Estimates, from a fitted model

For each compound: ML-estimated elastic constant C33 [GPa]; ML-estimated total thermal conductivity [W/m·K]
P$_{0.64}$Ag$_{0.36}$ = 101 1.15
HoNi2Ge2C = 236 16.3
SbErO4 = 305 5.6
SrTeClF7 = 45.4 0.94
InAsS$_{4}$ (I-4) = 37.6 2.08
Ga0.26Sc0.74N = 390 7.7
Ga$_{1.8}$Rh$_{0.2}$SeO$_{6}$ (P4$_{2}$/mnm) = 310 7.9
NiICl = 22.8 2.40
Mn$_{3}$As = 172 5.0
CeZn5C0.85N0.15 = 157 6.8